Estimated by a model fitted to DFT

Task: estimate the ML-estimated r²SCAN+rVV10 result for YB2 (10-11) grown on Ca3BiN (110) (remark: this method failed a lab check: work of separation).
Answer: work of separation W_sep 1.1 J/m2

Q: What does ML-estimated r²SCAN+rVV10 give for the ZrN (110) (rock salt structure)–Al (111) interface (remark: this method has passed no lab check, and failed one on pairs that react)?
A: The work of separation W_sep is 3 J/m2.

Q: What does ML-estimated r²SCAN+rVV10 give for MgB2 (0001) grown on CuAlSe2 (110) (remark: this method failed a lab check: work of separation)?
A: The work of separation W_sep is 1.4 J/m2.

Task: estimate the ML-estimated r²SCAN+rVV10 result for CaGeN2 (110) grown on HfSe2 (0001).
Answer: work of separation W_sep 0.4 J/m2

Q: What does ML-estimated r²SCAN+rVV10 give for YMg (100) grown on BaSnO3 (100) (remark: this method failed a lab check: work of separation)?
A: The work of separation W_sep is 4.1 J/m2.

Q: What does ML-estimated r²SCAN+rVV10 give for Fd-3m C(100) on R-3m KErS2(10-11)?
A: The work of separation W_sep is 1.4 J/m2.

Q: What does ML-estimated r²SCAN+rVV10 give for Ti5Si3 (10-10) grown on V8N (100)?
A: The work of separation W_sep is 5.4 J/m2.

Q: What does ML-estimated r²SCAN+rVV10 give for Im-3m Li(111) on P63/mcm Zr5Al3C(0001)?
A: The work of separation W_sep is 2.1 J/m2.

Q: What does ML-estimated r²SCAN+rVV10 give for Cu2ZnGeS4 (110) grown on YNiBi (110)?
A: The work of separation W_sep is 1.4 J/m2.

Q: What does ML-estimated r²SCAN+rVV10 give for P-3m1 TiTe2(0001) on P-3m1 Ta2C(0001)?
A: The work of separation W_sep is 1.8 J/m2.

Q: What does ML-estimated r²SCAN+rVV10 give for TaRu (101) grown on Ti (0001)?
A: The work of separation W_sep is 4.7 J/m2.

Task: estimate the ML-estimated r²SCAN+rVV10 result for hexagonal Co (10-10) grown on NiSi (001).
Answer: work of separation W_sep 3.5 J/m2